bilayer MgB2Se6 by ML-r2SCAN+rVV10 (remark: this method failed a lab check) => work of separation W$_{sep}$ 0.264 J m-2
Sr2FeS4 (I4/mmm), neutral S vacancy, S-rich by ML-r2SCAN+U => formation enthalpy 0.26 eV